Estimates from a network trained on simulations for possibly hypothetical materials:

Ba2Sr4Mg3As3P3 in P-1, No. 2
functional: ML-r2SCAN+rVV10 and r2SCAN
total infrared intensity: 5459 km/mol

Ba3Pb2H3Te4 in P63, No. 173
functional: ML-r2SCAN and PBEsol+U
total infrared intensity: 7968 km/mol

KBiO2N5 in P21/m, No. 11
functional: ML-DFT-r2SCAN
total infrared intensity: 7952 km/mol

B13As3 in P1, No. 1
functional: ML-r2SCAN+rVV10 and r2SCAN
total infrared intensity: 760 km/mol

MgNi15Si8O32 in C2/m, No. 12
functional: ML-r2SCAN+U and HSE06
total infrared intensity: 25769 km/mol

SrWF6 in R-3, No. 148
functional: ML-r2SCAN+U and HSE06
total infrared intensity: 2149 km/mol

La4Hf3Ti3O18 in R-3m, No. 166
functional: ML-DFT-r2SCAN
total infrared intensity: 41430 km/mol

Be7ZnTe4S4 in Pmm2, No. 25
functional: ML-r2SCAN+rVV10 and r2SCAN
total infrared intensity: 6627 km/mol

Ba2Y2Si2O9 in P21/c, No. 14
functional: ML-DFT-r2SCAN
total infrared intensity: 11216 km/mol

Sn2BrF3 in P213, No. 198
functional: ML-DFT-r2SCAN
total infrared intensity: 2253 km/mol

C4H3ClO4 in P21/c, No. 14
functional: ML-DFT-r2SCAN
total infrared intensity: 10476 km/mol

Ba2TbTaO6 in I4/m, No. 87
functional: ML-DFT-r2SCAN
total infrared intensity: 11743 km/mol

LiCuSn2F11 in P-1, No. 2
functional: ML-r2SCAN and HSE06
total infrared intensity: 3540 km/mol

Lu3TaO7 in P-1, No. 2
functional: ML-DFT-r2SCAN
total infrared intensity: 11535 km/mol

CaMg2Se3 in P-3m1, No. 164
functional: ML-r2SCAN+rVV10 and r2SCAN
total infrared intensity: 2423 km/mol

La2Ta3TlO12 in P-1, No. 2
functional: ML-DFT-r2SCAN
total infrared intensity: 23198 km/mol